According to ML-r2SCAN+rVV10, amorphous Si77Al12B11 oxide (remark: a learned potential made the glass) has a Young's modulus of 64 GPa.

At the ML-r2SCAN+rVV10 level, amorphous TaAlSiOx (Ta:Al:Si = 43:39:18) (remark: a learned potential made the glass) shows a Young's modulus of 94 GPa.

According to ML-r2SCAN+rVV10, amorphous Si-B-O-N (cation ratio Si:B = 73:27, N/(N+O) = 0.46) (remark: a learned potential made the glass) has a Young's modulus of 125 GPa.

At the ML-r2SCAN+rVV10 level, amorphous SiHfSrOx (Si:Hf:Sr = 69:20:11) (remark: a learned potential made the glass) shows a Young's modulus of 71 GPa.

According to ML-r2SCAN+rVV10, amorphous As–Se–S (53 at.% As, 20 at.% Se and 27 at.% S) (remark: a learned potential made the glass) has a Young's modulus of 16.3 GPa.

At the ML-r2SCAN level, amorphous Fe–Hf–B (45 at.% Fe, 4 at.% Hf and 51 at.% B) (remark: a learned potential made the glass; the modulus is about 15% above a fully relaxed glass's) shows a Young's modulus of 237 GPa.

According to ML-r2SCAN+rVV10, amorphous SiAlZrOx (Si:Al:Zr = 72:23:5) (remark: a learned potential made the glass) has a Young's modulus of 74 GPa.

At the ML-r2SCAN level, amorphous Hf–Si–P (20 at.% Hf, 74 at.% Si and 6 at.% P) (remark: a learned potential made the glass; the modulus is about 15% above a fully relaxed glass's) shows a Young's modulus of 111 GPa.